A fitted model's guesses for possibly hypothetical materials (not simulated directly).

With ML-DFT-r2SCAN, we obtain for the Zr$_{3}$Pt/HfO$_{2}$ interface, interfacial oxygen 4.5 nm⁻² (remark: a learned potential made the glass; this method failed a lab check) an effective work function of 3.57 eV.